Rough figures, taken from calculations and perturbed at random

## CaF2 (Fm-3m), complex of a Ca vacancy and a H atom at an interstitial site
approximate HSE06 results
remark: the host may rearrange around v_Ca(0)
E_B (neutral): 6.67 eV

## 4H-SiC (P63mc), complex of a F_C substitution and Sc replacing a Si atom
approximate HSE06 results
defect-pair binding energy for F_C(+2) + Sc_Si(-1) → F_C–Sc_Si(+1): 2.1 eV

## alpha-quartz SiO2 (P3221), substitutional gallium on the silicon sublattice beside carbon substituting for oxygen
approximate HSE06 results
remark: C_O–Ga_Si can rearrange into a lower defect
neutral-state association energy: 2.65 eV

## crystalline InGaZnO4, with Ga and Zn ordered in rows, Mg on Zn's site next to Si on Ga's site
approximate HSE06 results
Fermi-level-dependent binding energy at the conduction band's bottom: -0.31 eV

## wurtzite ZnO (P63mc), vacant O site immediately neighbouring the O monovacancy
approximate HSE06 results
energy released by the reaction v_O(0) + v_O(0) → v_O–v_O(0): 0.16 eV

## zinc-blende GaAs, Si_Ga-V_As complex
approximate HSE06 results
remark: Si_Ga–v_As can rearrange into a lower defect; v_As can rearrange into a lower defect
E_B (neutral): 1.17 eV

## HfO2 (Pca21), 1NN complex of a single Si atom replacing Hf with Ta at a site normally held by Hf
approximate HSE06 results
remark: the host may rearrange around Si_Hf–Ta_Hf(+3)
binding energy of the complex formed via Si_Hf(+1) + Ta_Hf(+1) + h⁺ → Si_Hf–Ta_Hf(+3): 0.02 eV

## germanium, single F interstitial directly beside interstitial O
approximate HSE06 results
complex binding energy for total charge -1: 0.44 eV